Rough figures, taken from calculations and perturbed at random

According to approximate hybrid DFT (HSE06), interstitial N next to interstitial N in 4H-SiC (space group P63mc) (remark: N_i can rearrange into a lower defect) has a pair binding energy (> 0 is attractive) for neutral defects of 2.22 eV.